Estimates for ideal, clean interfaces

Compound, Theory, Remark, Work of separation [J/m²]
Im-3m V(110) on F-43m CuI(111)A, ML-estimated r2SCAN+rVV10, this method failed a lab check: work of separation, 1.3
interface between Pt(001) and rock salt-structured ZrN(001), ML-estimated r2SCAN+rVV10, "this method has passed no lab check, and failed one on pairs that react", 3.96
Ti2GaC(0001) (P6_3/mmc)/YPd3(111) (Pm-3m) stack, ML-estimated r2SCAN+rVV10, -, 3.76
LaPb3(111) (Pm-3m)/NbSe2(0001) (P6_3/mmc) stack, ML-estimated r2SCAN+rVV10, -, 1.01
P63/mmc Ti3Al(10-10) on P-31m Ta2N(11-2-1), ML-estimated r2SCAN+rVV10, -, 4.32
W(111) (Im-3m)/Cu(110) (Fm-3m) stack, ML-estimated r2SCAN+rVV10, -, 4.17
Hf5Si3(10-10) (P6_3/mcm)/Sb2S3(100) (Pnma) stack, ML-estimated r2SCAN+rVV10, this method failed a lab check: work of separation, 2.85
P4/mmm PdHg(101) on P63/mmc Lu(10-10), ML-estimated r2SCAN+rVV10, -, 3.23
ZrS2(0001) (P-3m1)/CsAgO(110) (I4/m) stack, ML-estimated r2SCAN+rVV10, -, 0.4
SrRuO3(010) (Pnma)/XeF4(10-2) (P2_1/c) stack, ML-estimated r2SCAN+rVV10, this method failed a lab check: work of separation, 1.87
Fm-3m Al(100) on Cmcm ScGe(001), ML-estimated r2SCAN+rVV10, -, 1.73
Gd3BiO3(100) (C2/m)/WSe2(0001) (P6_3/mmc) stack, ML-estimated r2SCAN+rVV10, -, 0.34
AlAs(110) (F-43m)/CaF2(110) (Fm-3m) stack, ML-estimated r2SCAN+rVV10, -, 1.17
LuMg(100) (Pm-3m)/TaP(103) (I4_1md) stack, ML-estimated r2SCAN+rVV10, -, 3.07
I-42d CuBSe2(101) on P-3m1 Cs2PtC2(10-10), ML-estimated r2SCAN+rVV10, -, 0.48
F-43m InAs(110) on I4/mcm Ba3SiO5(112), ML-estimated r2SCAN+rVV10, -, 0.63
Fm-3m ThO2(111) on P-3m1 Hf2N2S(01-11), ML-estimated r2SCAN+rVV10, -, 1.15
interface between La(001) and HfO2(100) (polar orthorhombic hafnia type), ML-estimated r2SCAN+rVV10, this method failed a lab check: a work of adhesion's change between two substrates, 1.83
Sb(01-15) (R-3m)/Ir(110) (Fm-3m) stack, ML-estimated r2SCAN+rVV10, -, 2.97
ScPt3(100) (Pm-3m)/MoB2(10-14) (R-3m) stack, ML-estimated r2SCAN+rVV10, -, 3.63
Pm-3m LaSn3(110) on P63/mmc Ru(10-11), ML-estimated r2SCAN+rVV10, -, 3.32
Ir(111) on TeO2(101) (paratellurite structure), ML-estimated r2SCAN+rVV10, this method failed a lab check: a work of adhesion's change between two substrates, 0.87
VRh3(110) (Pm-3m)/Nb5Ge3(211) (I4/mcm) stack, ML-estimated r2SCAN+rVV10, -, 4.4
Ti2GaN(0001) (P6_3/mmc)/NaRhO2(0001) (R-3m) stack, ML-estimated r2SCAN+rVV10, this method failed a lab check: work of separation, 1.04